# Properties predicted by machine learning

[ML-r²SCAN+rVV10] film of rhombohedral La4Ti3O12(10-14) on orthorhombic SrSn(010) (remark: this method failed a lab check): work of separation (WoS) = 1.14 J m-2
[ML-r²SCAN+rVV10] film of rhombohedral TlBiS2(10-14) on orthorhombic YFeO3(100) (remark: this method failed a lab check): work of separation (WoS) = 0.77 J m-2
[ML-r²SCAN+rVV10] Im-3m Na(111) on P-3m1 Ti2O(10-10) (remark: this method failed a lab check): work of separation (WoS) = 1.32 J m-2
[ML-r²SCAN+rVV10] film of hexagonal BN(0001) on orthorhombic LaOS(110) (remark: this method failed a lab check): work of separation (WoS) = 0.35 J m-2
[ML-r²SCAN+rVV10] film of hcp Os(10-10) on trigonal Ge2Sb2Te5(0001) (remark: this method failed a lab check): work of separation (WoS) = 2.22 J m-2
[ML-r²SCAN+rVV10] film of cubic PbSe(100) on cubic InP(110) (remark: this method failed a lab check): work of separation (WoS) = 0.53 J m-2
[ML-r²SCAN+rVV10] R-3 NaBiO3(0001) on R3m MoS2(0001) (remark: this method failed a lab check): work of separation (WoS) = 0.28 J m-2
[ML-r²SCAN+rVV10] P-3m1 BaMg2Sb2(10-11) on F-43m GaSb(100) (remark: this method failed a lab check): work of separation (WoS) = 0.74 J m-2